| Formula | Functional | Remark | Density (d) [g/cm^3] |
|---|---|---|---|
| amorphous Si33Ti30Co20P17 oxide | ML-r²SCAN+rVV10 | a learned potential made the glass | 3.1 |
| amorphous Si10Ge79Se11 | ML-r²SCAN+rVV10 | a learned potential made the glass | 5.0 |
| amorphous Zr91Cu9 oxide | ML-r²SCAN+rVV10 | a learned potential made the glass | 5.6 |
| amorphous Ca59Sn41 oxide | ML-r²SCAN+rVV10 | a learned potential made the glass | 4.6 |